A fitted model's guesses for materials that may not exist (not calculations)

When La3FeInS7(10-10) (space group P63, hexagonal) is calculated with ML-r2SCAN meta-GGA, the ionization energy is 4.7 eV.

When Ca3Sn3As8P4(011) (space group Fdd2, orthorhombic) is calculated with ML-r2SCAN meta-GGA, the ionization energy is 4.6 eV.

When ZnInGeN3(010) (space group Cc, monoclinic) is calculated with ML-r2SCAN meta-GGA, the ionization energy is 5.5 eV.

When CaTeF6(100) (space group Fm-3m, cubic) is calculated with ML-r2SCAN meta-GGA, the ionization energy is 7.8 eV.

We ran ML-r2SCAN meta-GGA on the (111) surface of Sr3SnOSe4 (space group Cmc21) and found that its ionization energy is 5.0 eV.

We ran ML-r²SCAN+rVV10 on Rb2PdO3(010) (space group Cmcm, orthorhombic) and found that its ionization energy is 2.8 eV.

We ran ML-r2SCAN meta-GGA on the (001) surface of PbHfO3 (space group P4/nmm) and found that its ionization energy is 4.9 eV.

When the (110) surface of Ba4Sb6O19 (space group I23) is calculated with ML-r2SCAN meta-GGA, the ionization energy is 5.5 eV.

When C12H24HgI2O6(001) (space group C2/m, monoclinic) is calculated with ML-r²SCAN+rVV10, the ionization energy is 5.5 eV.

When LiTiSiO4(010) (space group Pnma, orthorhombic) is calculated with ML-r2SCAN meta-GGA, the ionization energy is 3.5 eV.

When GeSe(100) (space group P213, cubic) is calculated with ML-r2SCAN meta-GGA, the ionization energy is 5.1 eV.

When the (100) surface of AgCO2F2 (space group P21/c) is calculated with ML-r2SCAN meta-GGA, the ionization energy is 7.7 eV.

We ran ML-r²SCAN+rVV10 on hexagonal perovskite Ba3Sb2MgO9(11-20) and found that its ionization energy is 6.1 eV.

When TlPH2Se2(130) (space group C2/m, monoclinic) is calculated with ML-r²SCAN+rVV10, the ionization energy is 5.3 eV.

We ran ML-r2SCAN meta-GGA on KMgSb(331) (space group F-43m, cubic) and found that its ionization energy is 3.3 eV.

When the (11-1) surface of RhTaO4 (space group P2/c) is calculated with ML-r2SCAN meta-GGA, the ionization energy is 5.8 eV.